Predictions of a model fitted to DFT for real and hypothetical materials (not simulated directly).

Formula & Symmetry & Method & Result \\
\hline
Cs₂SiP₂ & Ibam & ML-HSEsol & optical dielectric constant 5.04 \\
Cu₂BiSbS₄ & P2₁/c & ML-DFT-HSE06 & optical dielectric constant 10.1 \\
Ge₂TeO₆ & C2 & ML-DFT-r2SCAN & clamped-ion permittivity ε_∞ computed with the r2SCAN functional 3.79 \\
H₂₂C₇Se₇S₂N₂O₆ & P1̄ & ML-DFT-HSE06 & optical dielectric constant 3.56 \\
Ho₂Li₂Te₃Se & Fd3̄m & ML-r²SCAN and r²SCAN+rVV10 & optical dielectric constant 7.06 \\
Bi16HfSn15O56 & R-3 & ML-r²SCANh & optical dielectric constant 4.98 \\
TaCO₄ & Cmmm & ML-DFT-HSE06 & optical dielectric constant 3.95 \\
AlGaTeSe & Ccc2 & ML-DFT-HSE06 & optical dielectric constant 7.13 \\
manganese(II) niobate (MnNb₂O₆) & C2/c & ML-DFT-HSE06 & optical dielectric constant 4.62 \\
barium aluminum tantalate (Ba₂AlTaO₆) & C2/m & ML-DFT-HSE06 & optical dielectric constant 4.08 \\
Cd7Ge9O24 & R3 & ML-DFT-r2SCAN & clamped-ion permittivity ε_∞ computed with the r2SCAN functional 4.31 \\
Ti3In2Cu10Ge5S20 & P-1 & ML-DFT-r2SCAN & optical dielectric constant 10.3 \\
Mo₃BiMn₃Ta₂O₁₈ & Cc & ML-r²SCAN+U and HSE06 & optical dielectric constant 4.85 \\
Bi₅GdGe₆Te₁₅ & P31m & ML-HSE06, on the structure from r²SCAN+rVV10 & ε_∞ (HSE06) 20.4 \\
Cr₃P₄O₁₄ & P1̄ & ML-r²SCAN+U and HSE06 & optical dielectric constant 2.99 \\
NaLa(CO3)F2 & P21/m & ML-DFT-HSE06 & optical dielectric constant 2.58 \\
MnFrCl₃ & R3̄m & ML-r²SCAN+U+rVV10 and HSE06 & optical dielectric constant 3.00 \\
V₁₆Ba₃O₃₇ & Fddd & ML-r²SCAN+U and HSE06 & optical dielectric constant 5.25 \\
BaO & Pm-3m & ML-DFT-HSE06 & optical dielectric constant 4.27 \\
LaBiO2I2 & P4mm & ML-DFT-r2SCAN & clamped-ion permittivity ε_∞ computed with the r2SCAN functional 6.04 \\
Cs2InGaI2F18 & C2/c & ML-DFT-HSE06 & optical dielectric constant 2.21 \\
KCd2AcF8 & Pca21 & ML-DFT-HSE06 & optical dielectric constant 2.31 \\
CoCa₂Ge₂O₇ & P4̄2₁m & ML-DFT-HSE06 & optical dielectric constant 3.00 \\
CaBMgTaO₆ & Pc & ML-DFT-HSE06 & optical dielectric constant 3.55 \\